Surrogate-model predictions

CoPt(101)/GeS(100) by ML-r²SCAN+rVV10 (remark: this method failed a lab check: work of separation) → work of separation (WoS) 1.2 J/m^2
FeCo(110)/RbDyO2(10-11) by ML-r²SCAN+rVV10 (remark: this method failed a lab check: work of separation) → work of separation (WoS) 0.6 J/m^2
ZrW2(111)/cubic ZnS(110) by ML-r²SCAN+rVV10 (remark: this method failed a lab check: work of separation) → work of separation (WoS) 2.6 J/m^2
MnPd(001)/YZn(100) by ML-r²SCAN+rVV10 → work of separation (WoS) 3.2 J/m^2
MnTe(0001)/RbHoS2(0001) by ML-r²SCAN+rVV10 → work of separation (WoS) 0.3 J/m^2
Ni(001) on NbO(110) (niobium monoxide structure) by ML-r²SCAN+rVV10 (remark: this method has passed no lab check, and failed one on pairs that react) → interfacial cleavage energy 3.8 J/m^2
MnSb(10-10)/AlInAs2(001) [zincblende (100)] by ML-r²SCAN+rVV10 (remark: this method failed a lab check: work of separation) → work of separation (WoS) 0.9 J/m^2
Au(111)/KN3(001) by ML-r²SCAN+rVV10 (remark: this method failed a lab check: work of separation) → work of separation (WoS) 0.4 J/m^2
Pt(111)/C40-structured VSi2(11−21) interface by ML-r²SCAN+rVV10 (remark: this method has passed no lab check, and failed one on pairs that react) → interfacial cleavage energy 4.6 J/m^2
Pnma GeSe(001) on R-3m Sb2Te2Se(0001) by ML-r²SCAN+rVV10 → work of separation (WoS) 0.2 J/m^2
ScTaO4(010)/BaHCl(001) by ML-r²SCAN+rVV10 → work of separation (WoS) 0.4 J/m^2
HfB2(0001)/Ge2As2Te5(0001) by ML-r²SCAN+rVV10 (remark: this method failed a lab check: work of separation) → work of separation (WoS) 2.3 J/m^2